Estimates from a network trained on simulations for materials that may not exist.

With ML-r2SCAN, we obtain for neutral V_Sn in Na2Sn(SO4)2 [R-3m, No. 166] (μ_Sn at the Sn-rich limit) a ΔE_f of 3.48 eV. With ML-r2SCAN+rVV10, we obtain for neutral V_Se in La3PSe2 [C2/c, No. 15] (μ_Se at the Se-rich limit) a ΔE_f of 5.08 eV. With ML-r2SCAN, we obtain for neutral V_Mn in MgMnCu4Ge2S8 [P-1, No. 2] (μ_Mn at the Mn-rich limit) a ΔE_f of 2.57 eV. Calculations on neutral V_O in Co(BrCO2)2·2H2O [P21/c, No. 14] (μ_O at the O-rich limit) with ML-r2SCAN+U yield a ΔE_f of 3.08 eV. With ML-r2SCAN, we obtain for neutral V_As in α-copper pyroarsenate (μ_As at the As-rich limit) a ΔE_f of 7.20 eV. With ML-r2SCAN, we obtain for neutral V_O in In2SiO5 [Pnnm, No. 58] (μ_O at the O-rich limit) a ΔE_f of 4.34 eV. With ML-r2SCAN, we obtain for neutral V_Ru in MnCu3Ru4O12 [Im-3, No. 204] (μ_Ru at the Ru-rich limit) a ΔE_f of 1.79 eV. Calculations on neutral V_Se in Li3Y2BiSe6 [C2/m, No. 12] (μ_Se at the Se-rich limit) with ML-r2SCAN yield a ΔE_f of 3.14 eV. With ML-r2SCAN+rVV10, we obtain for a neutral O vacancy in BiO(HCO3) [C2/m] (O-rich) a ΔE_f of 3.39 eV. With ML-r2SCAN, we obtain for neutral V_O in La2FeInO6 [P21/c, No. 14] (μ_O at the O-rich limit) a ΔE_f of 4.70 eV. With ML-r2SCAN, we obtain for neutral V_C in Ti4AlC3 [P63/mmc, No. 194] (μ_C at the C-rich limit) a ΔE_f of 2.11 eV. Calculations on a neutral Ga vacancy in La2Ga3Al5 [Ibam] (Ga-rich) with ML-r2SCAN yield a ΔE_f of 0.68 eV.